Estimates for ideal, clean interfaces

ML-r2SCAN+rVV10 run on tetragonal CuInSe2(101)/hexagonal CdBr2(0001) interface finished: work of separation = 0.1 J/m²
ML-r2SCAN+rVV10 run on orthorhombic NiSb2(101)/cubic ScPdSb(110) interface (remark: this method failed a lab check: work of separation) finished: work of separation = 1.5 J/m²
ML-r2SCAN+rVV10 run on tetragonal V3S(101)/orthorhombic BaI2(101) interface (remark: this method failed a lab check: work of separation) finished: work of separation = 0.6 J/m²
ML-r2SCAN+rVV10 run on Pnnm Ti2Se(010) on P2/c YTaO4(010) (remark: this method failed a lab check: work of separation) finished: work of separation = 1.7 J/m²
ML-r2SCAN+rVV10 run on cubic Cu3Au(100)/cubic K(100) interface finished: work of separation = 1.2 J/m²
ML-r2SCAN+rVV10 run on Pm-3m LaZn(100) on P4/mmm Sr2Nb5O9(001) finished: work of separation = 2.2 J/m²
ML-r2SCAN+rVV10 run on monoclinic Ta6S(10-1)/orthorhombic GdAlO3(100) interface (remark: this method failed a lab check: work of separation) finished: work of separation = 2.3 J/m²
ML-r2SCAN+rVV10 run on Fm-3m Pd(111) on F-43m InSb(110) (remark: this method failed a lab check: work of separation) finished: work of separation = 2.3 J/m²